{"formula": "orthorhombic AgAuCd5", "sg": "Imma, orthorhombic", "xc": "ML-r²SCAN", "plasma energy [eV]": 6.52}
{"formula": "monoclinic BaCuSb3", "sg": "P21, monoclinic", "xc": "ML-r²SCAN+rVV10", "plasma energy [eV]": 2.83}